Machine-learning estimates, not calculations

Q: What does ML-estimated hybrid DFT (HSE06) give for a Ga substitutional on Al neighboring a N substitutional on O in sapphire (aluminium oxide) (remark: shallow levels aren't counted)?
A: The E(-/3-) - E<sub>VBM</sub> is 8.05 eV.

Q: What does ML-hybrid DFT (HSE06) give for a Ni substitutional on Ga neighboring interstitial F in wurtzite gallium mononitride (remark: shallow levels aren't counted)?
A: The E(0/-) - E<sub>VBM</sub> is 1.3 eV.

Task: estimate the ML-predicted hybrid DFT (HSE06) result for substitutional Au neighboring substitutional Au in diamond cubic elemental silicon [Fd-3m] (remark: shallow levels aren't counted).
Answer: E(+/0) - E<sub>VBM</sub> 0.07 eV

Q: What does estimated hybrid DFT (HSE06) give for a Cl substitutional on C neighboring a Te substitutional on C in 4H-carborundum (remark: shallow levels aren't counted)?
A: The E(0/-) - E<sub>VBM</sub> is 2.86 eV.

Task: estimate the ML-hybrid DFT (HSE06) result for a Ba substitutional on Zr neighboring a Mg substitutional on Zr in monoclinic zirconium oxide (remark: shallow levels aren't counted).
Answer: E(0/2-) - E<sub>VBM</sub> 1.4 eV

Task: estimate the estimated hybrid DFT (HSE06) result for a Be substitutional on Hf neighboring interstitial Co in polar orthorhombic hafnium dioxide [Pca2<sub>1</sub>] (remark: shallow levels aren't counted).
Answer: E(3+/+) - E<sub>VBM</sub> 0.83 eV

Q: What does surrogate hybrid DFT (HSE06) give for an In substitutional on Zr neighboring a Mg substitutional on Hf in monoclinic ordered Hf<sub>0.5</sub>Zr<sub>0.5</sub>O<sub>2</sub> [Pc] (ordered alloy) (remark: shallow levels aren't counted)?
A: The E(-/3-) - E<sub>VBM</sub> is 1.47 eV.

Task: estimate the surrogate hybrid DFT (HSE06) result for I on O's site next to Sr on Ga's site in beta-Ga2O3 [C2/m] (remark: shallow levels aren't counted).
Answer: E(3+/2+) - E<sub>VBM</sub> 0.64 eV

Task: estimate the ML-hybrid DFT (HSE06) result for a F substitutional on Ge neighboring interstitial Na in zinc-blende Si<sub>0.5</sub>Ge<sub>0.5</sub> [F-43m] (ordered alloy) (remark: shallow levels aren't counted).
Answer: E(-/2-) - E<sub>VBM</sub> 1.07 eV

Q: What does ML-hybrid DFT (HSE06) give for I on C's site next to interstitial vanadium (V, which isn't a vacancy) in C [Fd-3m] (remark: shallow levels aren't counted)?
A: The E(2+/+) - E<sub>VBM</sub> is 2.11 eV.

Task: estimate the ML-estimated hybrid DFT (HSE06) result for Al on Ti's site next to Fe on Ti's site in anatase TiO2 [I41/amd] (remark: shallow levels aren't counted).
Answer: E(0/-) - E<sub>VBM</sub> 1.26 eV

Q: What does ML-hybrid DFT (HSE06) give for a B antisite on the N site neighboring an I substitutional on N in hexagonal boron nitride (remark: shallow levels aren't counted)?
A: The E(+/0) - E<sub>VBM</sub> is 3.07 eV.